Predictions of a model fitted to DFT for materials that may not exist.

Eu₃Al₂Si₄Os₂Rh₄ in P1 by ML-DFT (PBEsol) -> ρ(300 K) 56 μΩ cm
Li₇Ni₈OsO₁₈ in Pbcn by ML-DFT (PBEsol) -> ρ(300 K) 74 μΩ cm
Ir₄Ga in I4/m by ML-DFT (PBEsol) -> ρ(300 K) 43.8 μΩ cm
Gd₄Al₃GaSn₄ in P2₁/m by ML-DFT (r2SCAN) -> ρ(300 K) 40.3 μΩ cm
LaScC2 in P21/m by ML-PBEsol+SOC -> ρ(300 K) 70 μΩ cm
YIrSn₃ in I4mm by ML-DFT (r2SCAN) -> ρ(300 K) 43.2 μΩ cm
Sc₂CuSn₄ in Fmm2 by ML-PBEsol+SOC -> ρ(300 K) 32.1 μΩ cm
NbZrTe₂ in Fmm2 by ML-DFT (PBEsol) -> ρ(300 K) 54 μΩ cm
α-Co₂Si by ML-PBEsol+SOC -> ρ(300 K) 43.2 μΩ cm
Hf₆GaSb in Pm3̄ by ML-DFT (PBEsol) -> ρ(300 K) 67 μΩ cm
Ru₂Zn₃ in I4/mmm by ML-DFT (r2SCAN) -> ρ(300 K) 23.4 μΩ cm
La3Pd2Sn3 in Cmcm by ML-DFT (r2SCAN) -> ρ(300 K) 90 μΩ cm
Ca₃Hf₇C₅O₃N₂ in P4/mmm by ML-DFT (PBEsol) -> ρ(300 K) 19.2 μΩ cm
VPd₃ in I4/mmm by ML-DFT (r2SCAN) -> ρ(300 K) 22.4 μΩ cm
Hf₂Zr₃Re₅Ge₁₀ in P4/nmm by ML-DFT (r2SCAN) -> ρ(300 K) 97 μΩ cm
AuB in P-6m2 by ML-DFT (r2SCAN) -> ρ(300 K) 13.4 μΩ cm
ZrSc₂Ti₂Zn₁₆Ge₂ in I4̄m2 by ML-DFT (r2SCAN) -> ρ(300 K) 40.5 μΩ cm
SrMgRhZn in P4/mmm by ML-DFT (r2SCAN) -> ρ(300 K) 15.5 μΩ cm
Pt₄CuSn in C2/m by ML-DFT (PBEsol) -> ρ(300 K) 7.9 μΩ cm
Y₂ZrSe₃ in Fm3̄m by ML-DFT (r2SCAN) -> ρ(300 K) 66 μΩ cm
Co₂MnGa in Fm3̄m by ML-DFT (PBEsol) -> ρ(300 K) 32.7 μΩ cm
BaSrGePtRh2N2 in Pmc21 by ML-DFT (r2SCAN) -> ρ(300 K) 21.9 μΩ cm
Nb5Cr2FeB7 in P63mc by ML-PBEsol+SOC -> ρ(300 K) 51 μΩ cm
YB₄ in P4/mbm by ML-DFT (r2SCAN) -> ρ(300 K) 17.4 μΩ cm
SrCuZn₂ in R3̄m by ML-DFT (r2SCAN) -> ρ(300 K) 14.9 μΩ cm
RhInO2 in R-3m by ML-DFT (r2SCAN) -> ρ(300 K) 11.6 μΩ cm
ErOsP in P6₃/mmc by ML-DFT (r2SCAN) -> ρ(300 K) 47 μΩ cm
CuSn in Cmcm by ML-DFT (r2SCAN) -> ρ(300 K) 7.5 μΩ cm
YPtSi₂ in Cmcm by ML-PBEsol+SOC -> ρ(300 K) 22.2 μΩ cm
SnB₄As₃ in I4̄2m by ML-DFT (PBEsol) -> ρ(300 K) 17.2 μΩ cm
Sc5Sn2S3 in C2/m by ML-DFT (PBEsol) -> ρ(300 K) 32.6 μΩ cm
SrZn2 in Imma by ML-DFT (r2SCAN) -> ρ(300 K) 40.8 μΩ cm